Learned estimates of DFT results for materials that may not exist

When the orthorhombic CaTiO$_{3}$ (100)/hexagonal CdS (11$\bar{2}$0) interface is calculated with ML-r2SCAN+rVV10, the interface dipole Δ is -0.69 eV.
We ran ML-r2SCAN+rVV10 on Fm-3m TiN(100) on Pnma CaTiO3(001) and found that its interface dipole Δ is -0.60 eV.